Source of all values: a machine-learned model estimating the named method's output, not calculations or measurements. Some random noise has been added.

Question: For a film of Bi(0001) on bixbyite-type Sc2O3(110) with Cl impurities at 8.8e14 cm⁻² at the interface (remark: not checked against measurements), what is the interfacial work of separation (both surfaces relaxed, impurity retained by the one that binds it more strongly) in ML-predicted r2SCAN? Answer: 0.46 J/m2.
Our ML-predicted HSE06 estimate of the neutral complex binding energy for BAs with Ga on the B sublattice sitting right next to the B_i defect is about 0.6 eV.
Based on ML-predicted HSE06, the defect binding energy (pair and separate parts all uncharged, positive means bound) for substitutional Zn on the W site and substitutional C on the S site on neighbouring sites in monolayer WS2 is estimated at 1.3 eV.
The stepwise interstitial binding energy for Au at an interstitial site attached to the PV complex in silicon (remark: all defects neutral), according to ML-predicted HSE06, is 5.8 eV.
For Ir(111) deposited over O at 12.5 atoms per nm² on Pt-ended PtCoO2(0001) (delafossite structure) (remark: this method has passed no lab check, and failed one on pairs that react), the work of adhesion (energy per area to part the interface into relaxed surfaces, leaving the impurity where the energy is lower) at the ML-predicted r2SCAN+rVV10 level of theory is 3.3 J/m².
The pair binding energy for silicon containing a single Nb atom replacing Si and Ga on the Si sublattice as nearest neighbours (remark: all defects neutral), according to ML-predicted HSE06, is 0.8 eV.
As for the Cu(111)-on-rhombohedral MoB2-type MoB2(10-14) interface carrying 5.7 atoms/nm² of Cl (remark: not checked against measurements), the work of separation with ML-predicted r2SCAN comes out at about 0.3 J/m².
This section concerns a defect pair in hexagonal La2O3 with interstitial Nb next to one Li atom in an interstitial position, whose neutral-state binding energy in ML-predicted HSE06 is 0.9 eV.
The ML-predicted r2SCAN functional places the energy of segregation (dopant at the optimal interface site minus dopant in the semiconductor) for the HfMo2/Si(001) heterointerface hosting Ta at an interstitial site (remark: an idealized interface) at -4.14 eV.
Estimated relaxed film-substrate work of separation for the CuAu(101)/B-ended NbB2(0001) (aluminium diboride structure) interface with an amount of F equivalent to 0.56 ML (remark: not checked against measurements) (ML-predicted r2SCAN): 0.05 J/m².
In the case of a vacancy with two B and two Sb on neighbouring lattice sites in Si (Fd-3m), the overall cluster binding energy (all species neutral, positive when more stable than the fully separated parts) from ML-predicted HSE06 is 4.6 eV.
Method: ML-predicted HSE06; property: neutral binding energy (referenced to the two isolated neutral defects, positive if pairing is favoured); structure: the V_Sn defect and one B atom in place of a host Sn atom side by side in litharge-type SnO; value: -0.3 eV.
For reference, the ML-predicted r2SCAN+rVV10 work of separation (relaxed separated slabs minus the joined interface, per unit area, with the impurity on its preferred side) for the Cu(001)/W5Si3-type W5Si3(101) interface with 11.6 N atoms per square nanometre (remark: this method has passed no lab check, and failed one on pairs that react) is 1.90 J/m².
The ML-predicted r2SCAN bulk-to-interface transfer energy (dopant energy at the best interface site minus that in the semiconductor) for the Pt3Si (cementite type)/Ge(001) heterointerface hosting substitutional N (remark: an idealized interface) is -0.9 eV.
ML-predicted HSE06 incremental interstitial binding energy for C at an interstitial site attached to a vacancy whose nearest neighbours include four In in germanium (remark: all defects neutral): 2.86 eV.
Here the interfacial work of separation (both surfaces relaxed, impurity retained by the one that binds it more strongly) for Sn(100) on anti-anatase-type Mo2N(101) with a sheet density of 1.3e15 C atoms per cm² between them (remark: this method has passed no lab check, and failed one on pairs that react) is given by ML-predicted r2SCAN+rVV10 as 0.52 J/m2.
The ML-predicted r2SCAN functional places the work of separation after relaxation for Pt(001) in contact with paratellurite-type TeO2(101) across an interface containing P at a coverage of 1/3 ML (remark: not checked against measurements) at 0.4 J/m2.
The short answer is that the ML-predicted HSE06 neutral-state binding energy for the nearest-neighbour configuration of a single C atom replacing Si and one Mg atom in place of a host Ge atom in SiGe, ordered as zinc blende (the real alloy is random) is 1.4 eV.
